# Predictions of a model fitted to DFT (not simulated directly)

With ML-r²SCAN, we obtain for Mg6CuAg2 (space group P-62m) an average acoustic velocity of 2.76 km s⁻¹.
With ML-r²SCAN, we obtain for La3Cu4Ag8Rh3 (space group Ibam) a first (lowest) plasmon energy of 9.6 eV.
Calculations on LaSm2Th4N7 (space group P63/mmc) with ML-r²SCAN yield an incompressibility K of 158 GPa.
Calculations on Bi2Pd4Al3Sn (space group P-4m2) with ML-r²SCAN yield an imaginary part of the interband dielectric function at 3 eV of 11.2.
With ML-r²SCAN, we obtain for Y6Ir2In (space group Imm2) an imaginary part of the interband dielectric function at 0.75 eV of 42.3.
Calculations on Hf3Zn5B2 (space group P4/mbm) with ML-r²SCAN yield a solar absorptance α_s (opaque) of 44.2 %.
Calculations on HfOsGe (space group P-62m) with ML-r²SCAN yield a R at λ = 450 nm of 48.5 %.
With ML-r²SCAN, we obtain for the (101) facet of MnZn2InS4 (space group I-42m) a predicted surface bandgap E_g of 0.74 eV.
Calculations on Nb3InGa3Fe8W (space group Fm-3m) with ML-r²SCAN yield an unscreened Drude plasma energy of 2.45 eV.
With ML-r²SCAN, we obtain for CoAg13 (space group C2/m) a universal anisotropy index A^U of 1.18.
With ML-r²SCAN, we obtain for Nb2InB4Mo (space group Amm2) a ρ of 7.82 g/cm3.
With ML-r²SCAN, we obtain for YCuAg2 (space group Cmcm) a R at λ = 450 nm of 50.2 %.
Calculations on the interface between TiNi3 and ZnTe (001) with ML-r²SCAN with HSE06 band edges (remark: this method failed a lab check) yield a φ_Bp of 0.65 eV.
Calculations on M-fergusonite PrNbO4 (22-1) on a trigonal SiO2 (10-10) substrate, coincidence cell 3 with ML-r²SCAN+rVV10 yield a closest atomic contact across the interface of 1.63 Å.
With ML-r²SCAN+rVV10 shifted to the HSE06 gap, we obtain for C6H20N4Be (space group P-1) an ideal solar cell efficiency η (thickness L = 0.5 μm, direct absorption) of 0.1 %.
Calculations on In3O4 (space group Fd-3m) with ML-r²SCAN yield an E_coh of 4.23 eV per atom.
With ML-r²SCAN+rVV10 with HSE06 band edges, we obtain for Pnnm InS(010) on I-42d CdSiAs2(110) a CBO (InS − CdSiAs2) of -0.06 eV.
Calculations on BaCa5O6 (space group C2/m) (at T = 300 K) with ML-r²SCAN yield a κ_lat of 3.7 W m⁻¹ K⁻¹.
With ML-r²SCAN+rVV10 shifted to the HSE06 gap, we obtain for C6H8IN3O2 (space group P-1) a real part of the complex refractive index at 589 nm of 1.89.
With ML-r²SCAN+U shifted to the HSE06 gap, we obtain for Ba6Ti3Mn2O16 (space group P-1) a V_d of 14.4.
Calculations on HgMo3Se6 (space group P-6m2) with ML-r²SCAN and r²SCAN+rVV10 yield a n of 3.68.
With ML-r²SCAN+rVV10, we obtain for CsCaYCl6 (space group P-31c) an electron effective mass along the c axis of 10.8 mₑ.
With ML-r²SCAN+rVV10, we obtain for tetragonal PdSe (110) on a t-ZrO2 (001) substrate a closest atomic contact across the interface of 2.14 Å.
With ML-r²SCAN+rVV10, we obtain for Ac6RuI10 (space group P-1) a CB1–CB2 separation of 0.38 eV.
With ML-r²SCAN, we obtain for AgCrSnS4 (space group Imma) a C66 of 21.1 GPa.
With ML-r²SCAN, we obtain for HgZnS2 (space group Pmc21) a density of states effective mass for electrons of 0.120 mₑ.
With ML-r²SCAN, we obtain for NpCo2Te2 (space group I4/mmm) an imaginary part of the interband dielectric function at 1 eV of 17.0.
Calculations on Pb4MgSeS4 (space group Cm) with ML-r²SCAN+rVV10 yield a volume per atom of 26.0 A^3/atom.
With ML-r²SCAN, we obtain for ScHfPt6 (space group P4/mmm) an incompressibility K of 234 GPa.
Calculations on Cd3ZnTe4 (space group I-42m) with an ML model of an independent-particle absorption spectrum (r²SCAN+rVV10, shifted to G0W0's gap) yield a real part of the complex refractive index at 589 nm of 3.02.
With ML-r²SCAN, we obtain for Zn5Co4Rh6O20 (space group P-1) a vibrational free energy F_vib at T = 200 K of 61.5 meV/atom.
With ML-r²SCAN, we obtain for OMgAuIn (space group F-43m) a C_abs/V of a small sphere in water (700–1350 nm) of 5.59 μm²/μm³.